Approximate values from a learned model for known or invented materials (not first-principles results)

Formula	Space group	Theory	Lowest plasmon [eV]
Ga5PtLa	P4/mmm, #123	ML-r²SCAN	13.9
Al2Ti3Sc3C2	P31m, #157	ML-r²SCAN	15.0